Machine-learning estimates, not calculations

MgO in Fm-3m, Se on O's site next to interstitial vanadium (V, which isn't a vacancy) / surrogate hybrid DFT (HSE06) (remark: shallow levels aren't counted) / (0/-) acceptor level above the valence band 6.53 eV
bulk hexagonal BN, nearest-neighbour configuration of Mg at a site normally held by B and the La-on-B substitution / ML-predicted HSE06 (remark: shallow levels aren't counted) / ε(0/-1) above the valence band maximum 2.71 eV
monoclinic ZrO2, N_i interstitial beside Ca substituting for Zr / surrogate HSE06 (remark: shallow levels aren't counted) / transition level above valence band (-3/-4) 4.06 eV
hexagonal La2O3, manganese on the lanthanum site paired with a silicon atom occupying a lanthanum site / ML-estimated HSE06 (remark: shallow levels aren't counted) / -1/-3 level, VBM-referenced 4.75 eV